# Estimates from a network trained on simulations for possibly hypothetical materials (not calculations)

stack with a mixed oxide of polonium (75%) and dysprosium (25%) between amorphous SiO₂ and amorphous HfO₂ by ML-DFT-r2SCAN (remark: a learned potential made the glass; this method failed a lab check; the HfO2 is largely crystalline) => ΔVt -0.79 V
stack with a mixed oxide of tellurium (75%) and titanium (25%) between amorphous SiO₂ and amorphous HfO₂ by ML-DFT-r2SCAN (remark: a learned potential made the glass; this method failed a lab check; the HfO2 is largely crystalline) => ΔVt -0.78 V
amorphous SiO2/HfO2 with an oxide layer of 75% Be and 25% Li by ML-DFT-r2SCAN (remark: a learned potential made the glass; this method failed a lab check; the HfO2 is largely crystalline) => ΔVt -0.23 V
amorphous SiO2/HfO2 with an oxide layer of 50% Be and 50% U by ML-DFT-r2SCAN (remark: a learned potential made the glass; this method failed a lab check; the HfO2 is largely crystalline) => ΔVt -0.06 V
amorphous SiO2/HfO2 with an oxide layer of 75% Ta and 25% Sr by ML-DFT-r2SCAN (remark: a learned potential made the glass; this method failed a lab check; the HfO2 is largely crystalline) => ΔVt -0.44 V
stack with a mixed oxide of aluminum (75%) and vanadium (25%) between amorphous SiO₂ and amorphous HfO₂ by ML-DFT-r2SCAN (remark: a learned potential made the glass; this method failed a lab check; the HfO2 is largely crystalline) => ΔVt 0.12 V
amorphous SiO2/HfO2 with an oxide layer of 50% Gd and 50% Mg, at 10.9×10¹⁴ cations/cm² by ML-DFT-r2SCAN (remark: a learned potential made the glass; this method failed a lab check; the HfO2 is largely crystalline) => ΔVt -0.41 V
stack with a mixed oxide of silver (75%) and holmium (25%) between amorphous SiO₂ and amorphous HfO₂ by ML-DFT-r2SCAN (remark: a learned potential made the glass; this method failed a lab check; the HfO2 is largely crystalline) => ΔVt -0.88 V
amorphous SiO₂/HfO₂ gate stack with 10.9×10¹⁴ cations/cm² in its PO_x dipole layer by ML-DFT-r2SCAN (remark: a learned potential made the glass; this method failed a lab check; the HfO2 is largely crystalline) => ΔVt -0.48 V
stack with a mixed oxide of gallium (50%) and calcium (50%) between amorphous SiO₂ and amorphous HfO₂ by ML-DFT-r2SCAN (remark: a learned potential made the glass; this method failed a lab check; the HfO2 is largely crystalline) => ΔVt -0.45 V
amorphous SiO2/HfO2 with an oxide layer of 50% Ac and 50% In by ML-DFT-r2SCAN (remark: a learned potential made the glass; this method failed a lab check; the HfO2 is largely crystalline) => ΔVt -0.46 V
amorphous SiO2/HfO2 with an oxide layer of 50% Cs and 50% W by ML-DFT-r2SCAN (remark: a learned potential made the glass; this method failed a lab check; the HfO2 is largely crystalline) => ΔVt -1.23 V
stack with a mixed oxide of beryllium (50%) and praseodymium (50%) between amorphous SiO₂ and amorphous HfO₂ by ML-DFT-r2SCAN (remark: a learned potential made the glass; this method failed a lab check; the HfO2 is largely crystalline) => ΔVt -0.33 V
amorphous SiO2/HfO2 with an oxide layer of 75% Pm and 25% Y by ML-DFT-r2SCAN (remark: a learned potential made the glass; this method failed a lab check; the HfO2 is largely crystalline) => ΔVt -0.52 V
stack with a mixed oxide of boron (75%) and aluminum (25%) between amorphous SiO₂ and amorphous HfO₂ by ML-DFT-r2SCAN (remark: a learned potential made the glass; this method failed a lab check; the HfO2 is largely crystalline) => ΔVt -0.11 V
stack with a mixed oxide of sodium (75%) and terbium (25%) between amorphous SiO₂ and amorphous HfO₂ by ML-DFT-r2SCAN (remark: a learned potential made the glass; this method failed a lab check; the HfO2 is largely crystalline) => ΔVt -1.35 V
stack with a mixed oxide of gadolinium (75%) and neodymium (25%) between amorphous SiO₂ and amorphous HfO₂ by ML-DFT-r2SCAN (remark: a learned potential made the glass; this method failed a lab check; the HfO2 is largely crystalline) => ΔVt -0.48 V
amorphous SiO2/HfO2 with an oxide layer of U by ML-DFT-r2SCAN (remark: a learned potential made the glass; this method failed a lab check; the HfO2 is largely crystalline) => ΔVt -0.26 V
stack with a mixed oxide of beryllium (50%) and thorium (50%) between amorphous SiO₂ and amorphous HfO₂ by ML-DFT-r2SCAN (remark: a learned potential made the glass; this method failed a lab check; the HfO2 is largely crystalline) => ΔVt -0.21 V
amorphous SiO2/HfO2 with an oxide layer of 75% Ga and 25% Y by ML-DFT-r2SCAN (remark: a learned potential made the glass; this method failed a lab check; the HfO2 is largely crystalline) => ΔVt -0.03 V
stack with a mixed oxide of strontium (75%) and holmium (25%) between amorphous SiO₂ and amorphous HfO₂ by ML-DFT-r2SCAN (remark: a learned potential made the glass; this method failed a lab check; the HfO2 is largely crystalline) => ΔVt -0.99 V
stack with a mixed oxide of gallium (75%) and indium (25%) between amorphous SiO₂ and amorphous HfO₂ by ML-DFT-r2SCAN (remark: a learned potential made the glass; this method failed a lab check; the HfO2 is largely crystalline) => ΔVt 0.05 V
stack with a mixed oxide of praseodymium (75%) and scandium (25%) between amorphous SiO₂ and amorphous HfO₂ by ML-DFT-r2SCAN (remark: a learned potential made the glass; this method failed a lab check; the HfO2 is largely crystalline) => ΔVt -0.52 V
stack with a mixed oxide of scandium (75%) and germanium (25%) between amorphous SiO₂ and amorphous HfO₂ by ML-DFT-r2SCAN (remark: a learned potential made the glass; this method failed a lab check; the HfO2 is largely crystalline) => ΔVt -0.12 V
stack with a mixed oxide of lead (50%) and ytterbium (50%) between amorphous SiO₂ and amorphous HfO₂ by ML-DFT-r2SCAN (remark: a learned potential made the glass; this method failed a lab check; the HfO2 is largely crystalline) => ΔVt -0.62 V
amorphous SiO2/HfO2 with an oxide layer of 50% Ce and 50% Nb by ML-DFT-r2SCAN (remark: a learned potential made the glass; this method failed a lab check; the HfO2 is largely crystalline) => ΔVt -0.44 V
amorphous SiO2/HfO2 with an oxide layer of 50% Al and 50% Ba by ML-DFT-r2SCAN (remark: a learned potential made the glass; this method failed a lab check; the HfO2 is largely crystalline) => ΔVt -0.74 V
stack with a mixed oxide of aluminum (50%) and tantalum (50%) between amorphous SiO₂ and amorphous HfO₂ by ML-DFT-r2SCAN (remark: a learned potential made the glass; this method failed a lab check; the HfO2 is largely crystalline) => ΔVt 0.06 V
amorphous SiO₂/HfO₂ gate stack with 3.6×10¹⁴ cations/cm² in its VO_x dipole layer by ML-DFT-r2SCAN (remark: a learned potential made the glass; this method failed a lab check; the HfO2 is largely crystalline) => ΔVt -0.23 V
amorphous SiO2/HfO2 with an oxide layer of 75% Ce and 25% Ta by ML-DFT-r2SCAN (remark: a learned potential made the glass; this method failed a lab check; the HfO2 is largely crystalline) => ΔVt -0.47 V
stack with a mixed oxide of magnesium (50%) and samarium (50%) between amorphous SiO₂ and amorphous HfO₂ by ML-DFT-r2SCAN (remark: a learned potential made the glass; this method failed a lab check; the HfO2 is largely crystalline) => ΔVt -0.43 V
stack with a mixed oxide of lutetium (75%) and tantalum (25%) between amorphous SiO₂ and amorphous HfO₂ by ML-DFT-r2SCAN (remark: a learned potential made the glass; this method failed a lab check; the HfO2 is largely crystalline) => ΔVt -0.14 V